Estimated by a model fitted to DFT

ML-estimated HSE06 run on BN [F-43m, No. 216], complex formed by a substitutional oxygen impurity at the nitrogen site and a substitutional phosphorus impurity at the boron site finished: E_b for (O_N–P_B)[-] formed from O_N[-] + P_B[0] (energy cost of separating the pair) = 3.44 eV
ML-HSE06 run on β-Ga2O3 [C2/m, No. 12], complex formed by a substitutional fluorine impurity at the oxygen site and lithium at an interstitial site finished: E_b for Fermi level at the host's own trapped hole's level (energy cost of separating the pair) = -0.39 eV
ML-HSE06 run on wurtzite GaN [P6_3mc, No. 186], complex formed by a nitrogen monovacancy and vanadium at an interstitial site (remark: shallow levels aren't counted) finished: trap level E_t − E_v (2+/+) = 2.01 eV
surrogate HSE06 run on InGaZnO4 [P2/m, No. 10], complex formed by a substitutional arsenic impurity at the gallium site and a substitutional scandium impurity at the zinc site, atomically ordered alloy finished: E_b for (As_Ga–Sc_Zn)[+] formed from As_Ga[0] + Sc_Zn[+] (energy cost of separating the pair) = 0.17 eV
ML-estimated HSE06 run on monoclinic HfO2, complex formed by a substitutional carbon impurity at the oxygen site and a substitutional tungsten impurity at the hafnium site (remark: shallow levels aren't counted) finished: trap level E_t − E_v (0/-) = 3.77 eV
ML-predicted HSE06 run on beta-Si3N4 [P6_3/m, No. 176], complex formed by a silicon monovacancy and vanadium at an interstitial site (remark: shallow levels aren't counted) finished: trap level E_t − E_v (0/-) = 2.41 eV
ML-estimated HSE06 run on 4H-SiC, complex formed by a substitutional indium impurity at the silicon site and sodium at an interstitial site finished: E_b for (In_Si–Na_i)[0] formed from In_Si[-] + Na_i[+] (energy cost of separating the pair) = 0.66 eV
surrogate HSE06 run on rhombohedral LaAlO3 [R-3c, No. 167], complex formed by a substitutional indium impurity at the aluminum site and a substitutional indium impurity at the lanthanum site (remark: shallow levels aren't counted) finished: trap level E_t − E_v (+/0) = 0.31 eV
ML-predicted HSE06 run on CuAu-type InGaAs2, complex formed by a substitutional fluorine impurity at the arsenic site and a gallium antisite on the indium site, atomically ordered alloy finished: E_b for (F_As–Ga_In)[0] formed from F_As[0] + Ga_In[0] (energy cost of separating the pair) = 0.52 eV
estimated r2SCAN run on zinc-blende GaAs, Cu_i migration, 2+ charge state finished: migration barrier = 0.4 eV
ML-predicted HSE06 run on w-AlN, complex formed by a substitutional boron impurity at the aluminum site and a substitutional lutetium impurity at the aluminum site finished: E_b for (B_Al–Lu_Al)[0] formed from B_Al[0] + Lu_Al[0] (energy cost of separating the pair) = 0.31 eV
surrogate HSE06 run on cubic Y2O3 [Ia-3], Ga on Y's site next to interstitial Na (remark: shallow levels aren't counted) finished: trap level E_t − E_v (2+/+) = 0.46 eV